Predictions of a model fitted to DFT for known or invented materials (not simulated directly)

1. Sc3Cu2Zn (space group P4/mmm): ML-r2SCAN elastic tensor component C33 129 GPa
2. TcIrO2 (space group P42/mmc): ML-r2SCAN elastic tensor component C33 452 GPa
3. Ti₈Zr₇K₈PoS₁₆ (space group P1̄, No. 2): ML-r2SCAN elastic tensor component C33 96 GPa
4. TaTi6Co (space group P42/mcm): ML-r2SCAN elastic tensor component C33 164 GPa
5. LuLiF₄ (space group P2₁/c, No. 14): ML-r²SCAN+rVV10 elastic tensor component C33 138 GPa
6. Ca₂GeAg₂ (space group I4/mmm, No. 139): ML-r2SCAN elastic tensor component C33 80 GPa
7. Y6SiAl2S14 (space group P3): ML-r2SCAN elastic tensor component C33 84 GPa
8. Cr₁₃W₃ (space group Amm2, No. 38): ML-r2SCAN elastic tensor component C33 334 GPa
9. V5Co (space group R-3m): ML-r2SCAN elastic tensor component C33 303 GPa
10. CsNbWO6 (space group Imma): ML-r2SCAN elastic tensor component C33 258 GPa
11. SnMg₄B₂ (space group Cm, No. 8): ML-r2SCAN elastic tensor component C33 106 GPa
12. MoSr₂Na₃O₆ (space group C2/m, No. 12): ML-r²SCAN+U elastic tensor component C33 129 GPa
13. AlScCa₂O₆ (space group P2₁/c, No. 14): ML-r²SCAN+U elastic tensor component C33 258 GPa
14. Hf₃O₃As₂ (space group Cmcm, No. 63): ML-r2SCAN elastic tensor component C33 226 GPa
15. CrIr₃Te₈ (space group C2/m, No. 12): ML-r²SCAN+rVV10 elastic tensor component C33 107 GPa
16. Ba2Pd4Ag3Y (space group P-4m2): ML-r2SCAN elastic tensor component C33 87 GPa
17. Se₁₆H₁₂MnN₆Ba₄ (space group C2/c, No. 15): ML-r²SCAN+rVV10 elastic tensor component C33 41 GPa
18. Mo₃NiGa₁₁Zr₆ (space group Cmmm, No. 65): ML-r2SCAN elastic tensor component C33 225 GPa
19. Na₂Zn₃PSn₄ (space group P4̄m2, No. 115): ML-r2SCAN elastic tensor component C33 77 GPa
20. Ba3ScPt8 (space group R3m): ML-r2SCAN elastic tensor component C33 198 GPa
21. FeNi4Cu4 (space group I4/mmm): ML-r2SCAN elastic tensor component C33 238 GPa
22. Ta₂Ca₂O₇ (space group C2/m, No. 12): ML-r2SCAN elastic tensor component C33 137 GPa
23. ZrNi2O6 (space group Cm): ML-r²SCAN+U elastic tensor component C33 226 GPa
24. WNb₂Ta₃ (space group P2₁/m, No. 11): ML-r2SCAN elastic tensor component C33 287 GPa
25. C₇H₁₁SiBr₃S (space group Imm2, No. 44): ML-r²SCAN+rVV10 elastic tensor component C33 14 GPa
26. MoK₂O₄ (space group P2₁, No. 4): ML-r2SCAN elastic tensor component C33 47 GPa
27. CaB2C16 (space group P-6): ML-r2SCAN elastic tensor component C33 176 GPa
28. C₁₄H₁₄MgCl₂N₂O₄ (space group P1̄, No. 2): ML-r²SCAN+rVV10 elastic tensor component C33 31 GPa
29. Ag₂Ga₆Ba₂TeSF₁₈ (space group P1̄, No. 2): ML-r2SCAN elastic tensor component C33 73 GPa
30. CoAsS₃ (space group C2/m, No. 12): ML-r²SCAN+rVV10 elastic tensor component C33 30 GPa
31. Nb₃Ti₁₃DyGe₁₀ (space group I4/mmm, No. 139): ML-r2SCAN elastic tensor component C33 265 GPa
32. ZrZnK₂Se₄ (space group Cm, No. 8): ML-r²SCAN+rVV10 elastic tensor component C33 63 GPa